ML-r²SCAN gives IrZrTi₂ (#123) a plasma frequency of 4.08 eV.
ML-r²SCAN predicts that Tc solute in Ir at 750 K has a free energy of segregation to grain boundaries of -0.06 eV.
ML-r2SCAN+rVV10 gives amorphous In56Al37B7 oxynitride with 45% N (remark: a learned potential made the glass) a formation energy of -1.57 eV/atom.
ML-r2SCAN+rVV10 with HSE06 band edges gives the face-centered cubic palladium(111)/monoclinic Ba₂ZnO₃(010) contact (remark: this method failed a lab check) an electron barrier of 3.49 eV.